{"compound": "Ca₁₂V₇ReO₃₂(1 1 0) surface", "space_group": "#1", "method": "ML-DFT (r2SCAN)", "surface energy γ [J/m^2]": 0.73}
{"compound": "RaGe₄O₉", "space_group": "#150", "system": "neutral vacant Ge site, Ge-rich conditions", "method": "ML-DFT (r2SCAN)", "E_form [eV]": 9.29}
{"compound": "LiSi₂N₃", "space_group": "#36", "system": "substitutional C on the N site", "method": "ML-r²SCAN with HSE06 band edges", "remark": "further charges may be stable", "acceptor ionization energy (0/-) [eV]": 2.00}
{"compound": "V₂AgAl(1 1 0) surface", "space_group": "#123", "method": "ML-DFT (r2SCAN)", "workfunction [eV]": 4.26}